Output of a DFT surrogate for real and hypothetical materials (not first-principles results)

We ran ML-r2SCAN+rVV10 with HSE06 band edges on a missing barium atom in Ba2SiSe4 (space group Ama2, No. 40) (at the defect's most favorable μ limit) (remark: further charges may be stable) and found that its formation energy with Fermi level in mid gap is 0.25 eV.
We ran an ML model of the study of a defect (r2SCAN, against HSE06's band edges) on a lithium substitutional on aluminum in GaAlAsP (space group R3m, No. 160) (remark: further charges may be stable) and found that its defect's formation energy in mid-gap, under the growth that favours it is 1.42 eV.
We ran ML-r2SCAN+rVV10 with HSE06 band edges on Te vacancy in Cs2Si2Te4Se3 (space group C2/m) (in the growth that favours it most) (remark: further charges may be stable) and found that its formation energy with Fermi level in mid gap is 0.56 eV.
When a zinc substitutional on copper in Cu2SiS3 (space group Cmc21, No. 36) (at the defect's most favorable μ limit) is calculated with ML-r2SCAN with HSE06 band edges (remark: further charges may be stable), the formation energy with Fermi level in mid gap is 1.07 eV.
When a bromine substitutional on selenium in Ba5Se4S (space group Immm, No. 71) (at the defect's most favorable μ limit) is calculated with ML-r2SCAN+rVV10 with HSE06 band edges (remark: further charges may be stable), the formation energy with Fermi level in mid gap is -1.32 eV.
When a rhodium substitutional on germanium in LaInGeS4 (space group P21, No. 4) (at the defect's most favorable μ limit) is calculated with ML-r2SCAN+rVV10 with HSE06 band edges (remark: further charges may be stable), the formation energy with Fermi level in mid gap is 1.65 eV.
When a phosphorus substitutional on sulfur in wurtzite-kesterite CZSiS (at the defect's most favorable μ limit) is calculated with ML-r2SCAN with HSE06 band edges (remark: further charges may be stable), the formation energy with Fermi level in mid gap is 0.56 eV.
When F on Te's site in MgCdTe2 (space group Pmn21) (in the growth that favours it most) is calculated with ML-r2SCAN+rVV10 with HSE06 band edges (remark: further charges may be stable), the formation energy with Fermi level in mid gap is 1.73 eV.
When a gallium substitutional on beryllium in ZnBe3Se4 (space group R3m, No. 160) (at the defect's most favorable μ limit) is calculated with ML-r2SCAN with HSE06 band edges (remark: further charges may be stable), the formation energy with Fermi level in mid gap is 0.61 eV.
When interstitial Se in Zn2SeTe (space group P-4m2) (in the growth that favours it most) is calculated with ML-r2SCAN with HSE06 band edges (remark: further charges may be stable), the formation energy with Fermi level in mid gap is 2.24 eV.
We ran ML-r2SCAN+rVV10 with HSE06 band edges on a missing copper atom in BaCuScTe2Se (space group Cmcm, No. 63) (at the defect's most favorable μ limit) (remark: further charges may be stable) and found that its formation energy with Fermi level in mid gap is 0.01 eV.
We ran ML-r2SCAN with HSE06 band edges on a lanthanum substitutional on lithium in Li5Mn6O12 (space group P1, No. 1) (at the defect's most favorable μ limit) (remark: further charges may be stable) and found that its formation energy with Fermi level in mid gap is 1.93 eV.